## monoclinic BaTaN$_{2}$ [P2$_{1}$/m, monoclinic], neutral missing N atom (VN), N-rich
ML-r2SCAN meta-GGA results
defect formation energy: 3.54 eV

## monoclinic Lu$_{5}$Zr$_{2}$TiN$_{8}$ [C2/m, monoclinic], neutral missing N atom (VN), N-rich
ML-r2SCAN meta-GGA results
defect formation energy: 4.17 eV

## orthorhombic Ni$_{3}$Al [Pmmn, orthorhombic], neutral missing Al atom (VAl), Al-rich
ML-r2SCAN meta-GGA results
defect formation energy: 3.51 eV

## orthorhombic CsNbTeO$_{6}$ [Imma, orthorhombic], neutral missing O atom (VO), O-rich
ML-HSE06 hybrid DFT results
defect formation energy: 2.26 eV

## Na5Ba2Te2 [P4/nmm], neutral Te vacancy, Te-rich
ML-r2SCAN+rVV10 results
defect formation energy: 4.09 eV

## La2MgHfO6 [P21/c], neutral O vacancy, O-rich
ML-r2SCAN meta-GGA results
defect formation energy: 7.04 eV

## monoclinic Mo$_{36}$B$_{19}$ [C2/m, monoclinic], neutral missing B atom (VB), B-rich
ML-r2SCAN meta-GGA results
defect formation energy: 1.47 eV

## orthorhombic Cu$_{3}$V$_{2}$O$_{8}$ [Cmce, orthorhombic], neutral missing O atom (Va$_{O}$), O-rich
ML-r2SCAN meta-GGA results
defect formation energy: 3.15 eV